According to ML-r²SCAN, MgZr6Al3Zn4Pd3Rh (I4mm) has a plasma frequency of 2.46 eV.
At the ML-r²SCAN level, a (110)-oriented surface of La2InGa2 (Cmmm) shows a work function of 3.13 eV.
At the ML-r²SCAN level, cesium hexafluorogermanate (Cs2GeF6) (Fm-3m) shows a bulk modulus of 17.0 GPa.
According to ML-HSE06+SOC, InP/AlAs on InP(001) (remark: this method failed a lab check) has a hole barrier from the first layer into the second of -0.07 eV.
According to ML-HSE, Ni2AgBi3S2O14 (C2/m) has an electronic permittivity of 4.45.
At the ML-r2SCAN0 level, Ag2Zn2SiO5 (Cmcm) shows an electronic permittivity of 3.49.
According to ML-r²SCAN, Sr3Mo2O9 (C2/c) (temp. 300 K) has an isotopically pure lattice thermal conductivity of 1.33 W/(m K).
At the ML model of a dielectric-dependent hybrid+SOC level, the interface of β-Al0.25In0.5Ga1.25O3 with β-(AlxGa1−x)2O3 (x = 0.75) grown on β-Al1.25In0.5Ga0.25O3(−201) (remark: this method failed a lab check) shows an electron barrier from the first layer into the second of 1.15 eV.
According to ML-r2SCAN+U, the neutral calcium vacancy (VCa) in SrCa2WO6 (R3) (Ca-rich growth conditions) has a formation energy of 9.14 eV.
At the ML-r²SCAN level, the neutral niobium vacancy (VNb) in α-diniobium carbide (Pnma) (Nb-rich growth conditions) shows a formation energy of 5.00 eV.
According to ML-r2SCAN+rVV10, double-layer TaFe2Te3 (remark: this method failed a lab check) has a work of separation of 0.340 J/m².
According to ML-r2SCAN+rVV10, K2Sr4SbAsO2 (P4/mmm) has a formation energy of -1.83 eV per atom.
According to ML-r2SCAN+rVV10, Rb2GeBr4 (I4/mmm) has an electron effective mass of 0.248 electron masses.
At the ML-r2SCAN+U level, Fe16In7RhO32 (C2) shows a shear modulus of 60 GPa.
At the ML-HSE level, a lead dopant on a bismuth site (PbBi) in bismuth telluride (Bi2Te3) (R-3m) (remark: further charges may be stable) shows a transition level above valence band (0/-1) of 0.00 eV.
According to an ML model of the study of adsorption in HSE06+D4 (starting from r2SCAN's structures), a (0001)-oriented surface of Mg15Ga2Si3Ru20 (R-3m) has an adsorption energy of S by HSE06+D4 of -2.46 eV.
At the ML-r²SCAN level, Ca2Ni3RhSb4 (P-4m2) shows an estimated band gap of 0.00 eV.
At the ML-r2SCAN+rVV10 level, a Cd(0001) coating on LaGaO3(120) (remark: this method failed a lab check) shows a work of separation of 0.62 J/m².
According to ML-r2SCAN+rVV10, glassy Se-Sb-In (20 at.% Sb and 14 at.% In, balance Se) (remark: a learned potential made the glass) has a density of 5.22 g/cm³.
At the ML-r2SCAN+rVV10 level, bilayer Ni(OH)2 (remark: this method failed a lab check) shows a work of separation of 0.643 J/m².
At the ML-r2SCAN with HSE06 band edges level, Sc2Sb on top of GaN(10-10) (remark: this method failed a lab check) shows an electron barrier of 0.61 eV.
At the ML-r²SCAN level, a (010)-oriented surface of Cs3RbInSb4P (Cc) shows an ionization energy of 2.79 eV.
According to ML-HSE, glassy Se-As-Si (12 at.% As and 7 at.% Si, balance Se) (remark: a learned potential made the glass) has an estimated gap without tail states of 2.28 eV.
At the ML-r2SCAN+rVV10 level, C16H12CuN4O4 (C2/c) shows a hole mass of 16.6 m_e.
According to ML-r2SCAN+rVV10, glassy HfLaON (19.6 at.% Hf, 18.1 at.% La, 54.2 at.% O and 8.1 at.% N) (remark: a learned potential made the glass) has a Young's modulus of 105 GPa.
According to ML-r2SCAN+rVV10, amorphous Zn52Sn48 oxide (remark: a learned potential made the glass) has a density of 6.23 g/cm³.
At the ML-r²SCAN level, a (201)-oriented surface of Hf3Mg2In4 (C222) shows a surface energy of 1.21 J/m².
According to ML-r2SCAN+rVV10, the neutral tellurium vacancy (VTe) in CdCr2Te2 (P-4m2) (Te-rich growth conditions) has a formation energy of 2.82 eV.
At the ML-r²SCAN level, Ba5SiO4Cl6 (C2/c) shows a shear modulus of 18.7 GPa.
At the ML-r²SCAN level, a (100)-oriented surface of Y5Sn2Te2 (Cmce) shows a surface energy of 0.52 J/m².
At the ML-r2SCAN0 level, Li2SnF6 (P42/mnm) (remark: without LO-TO splitting) shows a highest zone-center phonon of 646 cm⁻¹.
At the ML-r²SCAN level, the interface between Ga and a-Al2O3, with 7 O/nm² at the interface (remark: a learned potential made the glass) shows a unrelaxed work of separation of 2.66 J/m².